Machine-learning estimates, not calculations

With estimated HSE06 hybrid DFT, we obtain for the sulfur–silicon complex (S_{O}–Si_{O}) in monoclinic ordered Hf₀.₅Zr₀.₅O₂ (Pc, #7) (compositionally ordered alloy) an association energy (neutral defects, > 0 is attractive) of 1.23 eV.